ML estimates for possibly hypothetical materials.

formula & method & φ$_{Bn}$ [eV] \\
\hline
Tl(0001) deposited on LiTaO$_3$(11−20) (lithium niobate type) & ML-r2SCAN+rVV10 with HSE06 band edges & 0.88 \\
Pt(111) deposited on MgTiO$_3$(10−14) (ilmenite type) & ML-r2SCAN+rVV10 with HSE06 band edges & 1.90 \\
Pd(111) deposited on SrO(001) (rock salt type) & ML-r2SCAN+rVV10 with HSE06 band edges & 2.85 \\
Ag(001) deposited on SiC(11−20) (4H structure) & ML-r2SCAN+rVV10 with HSE06 band edges & 1.52 \\